Estimated by a model fitted to DFT

Formula & Functional & Remark & W_sep [J m-2] \\
\hline
Hf(0001)/Zr₃Te(110) interface & ML-estimated r2SCAN+rVV10 & - & 3.8 \\
Pmmn CuTe(001) on I41/a SrMoO4(001) & ML-estimated r2SCAN+rVV10 & this method failed a lab check: work of separation & 0.3 \\
LuTaO₄(010)/RbLuO₂(101̄4) interface & ML-estimated r2SCAN+rVV10 & - & 0.9 \\
ThRh₃(111)/GaAs(110) interface & ML-estimated r2SCAN+rVV10 & this method failed a lab check: work of separation & 2.4 \\
Im-3m W(110) on I4/mmm Na2HgO2(110) & ML-estimated r2SCAN+rVV10 & this method failed a lab check: work of separation & 2.8 \\
HoRh(110)/Li(100) interface & ML-estimated r2SCAN+rVV10 & - & 1.7 \\
Mo(110)–Ti-ended Ti₂AlC(0001) interface & ML-estimated r2SCAN+rVV10 & this method has passed no lab check, and failed one on pairs that react & 5.4 \\
Al(111)/GaS(0001) interface & ML-estimated r2SCAN+rVV10 & this method failed a lab check: work of separation & 0.3 \\
Ca₄P₂O(001)/LiC(101) interface & ML-estimated r2SCAN+rVV10 & - & 0.6 \\
Hf₂N₂S(0001)/Ag₂GeS₃(100) interface & ML-estimated r2SCAN+rVV10 & - & 0.6 \\
CuAl₂(211)/Nb₃Si₂(111) interface & ML-estimated r2SCAN+rVV10 & - & 3.5 \\
Ti₂N(111)/Dy(0001) interface & ML-estimated r2SCAN+rVV10 & - & 3 \\
PrMg₂(110)/monoclinic Ga₂O₃(100) interface & ML-estimated r2SCAN+rVV10 & this method failed a lab check: work of separation & 1.5 \\
I4/mcm Zr2Ni(110) on I-42d AgInTe2(001) & ML-estimated r2SCAN+rVV10 & this method failed a lab check: work of separation & 2.8 \\
Nb₃B₄(001)/TaAs(103) interface & ML-estimated r2SCAN+rVV10 & - & 3.8 \\
Fm-3m Ag(110) on C2/m AlWO4(20-1) & ML-estimated r2SCAN+rVV10 & this method failed a lab check: work of separation & 0.9 \\
Ru₂Si(010)/RbLaS₂(101̄4) interface & ML-estimated r2SCAN+rVV10 & this method failed a lab check: work of separation & 1.3 \\
Pt₂Si(112)/NiGe(001) interface & ML-estimated r2SCAN+rVV10 & - & 2.8 \\
ScAl₃(100)/IrSi(101) interface & ML-estimated r2SCAN+rVV10 & - & 3.1 \\
LaCuO₃(112̄0)/CaF₂(110) interface & ML-estimated r2SCAN+rVV10 & this method failed a lab check: work of separation & 0.9 \\
LuMg(110)/NbPd₃(101) interface & ML-estimated r2SCAN+rVV10 & - & 3.6 \\
Ca₂Si(100)/LiNbO₂(0001) interface & ML-estimated r2SCAN+rVV10 & - & 1.4 \\
Ni(111)/WS₂(0001) interface & ML-estimated r2SCAN+rVV10 & this method failed a lab check: work of separation & 1.3 \\
Pm-3m YB6(110) on Pm-3m LuPd(110) & ML-estimated r2SCAN+rVV10 & - & 2.8 \\
PtSi(100)/Ti₅Al₂C₃(0001) interface & ML-estimated r2SCAN+rVV10 & - & 4.4 \\
PdCoO₂(011̄5)/RbSmS₂(0001) interface & ML-estimated r2SCAN+rVV10 & this method failed a lab check: work of separation & 0.7 \\
Cmcm Zr3AlN(001) on P2/c GdTaO4(010) & ML-estimated r2SCAN+rVV10 & this method failed a lab check: work of separation & 1.6 \\
Fd-3m Pd13Te3(111) on P-3m1 SrMg2As2(0001) & ML-estimated r2SCAN+rVV10 & this method failed a lab check: work of separation & 2.3 \\
hexagonal Si₃N₄(101̄0)/SiGe(110) interface & ML-estimated r2SCAN+rVV10 & - & 2.2 \\
Cu₂ZnGeSe₄(001)/NaLuS₂(101̄4) interface & ML-estimated r2SCAN+rVV10 & - & 0.8 \\
Pm-3m NbO(100) on I4/mmm BaO2(110) & ML-estimated r2SCAN+rVV10 & this method failed a lab check: work of separation & 4.3 \\
BaTe₂(101)/BiOI(001) interface & ML-estimated r2SCAN+rVV10 & - & 0.3 \\